# Predictions of a model fitted to DFT for materials that may not exist

| Compound | Method | Remark | Result |
|---|---|---|---|
| amorphous Si84Ba7B5W4 oxynitride with 43% N | ML-r2SCAN+rVV10 | a learned potential made the glass | mass per unit volume 3.11 g/cm3 |
| cubic cesium lead chloride (110) on top of tetragonal tin dioxide (110) | ML-r2SCAN+rVV10 with HSE06 band edges | - | barrier height for holes going from CsPbCl₃ to SnO₂ 2.81 eV |
| β-(Al₀.₇₅In₀.₂₅)₂O₃–β-AlGaO₃ heterointerface, coherently strained to (001)-oriented β-Al₀.₇₅Ga₁.₂₅O₃ | an ML model of a dielectric-dependent hybrid+SOC | this method failed a lab check | barrier height for holes going from β-Al₁.₅In₀.₅O₃ to β-AlGaO₃ -0.04 eV |
| cubic LaMg₂ (100)/tetragonal strontium orthotitanate (001) interface | ML-r2SCAN+rVV10 | this method failed a lab check | work of separation 1.35 J/m2 |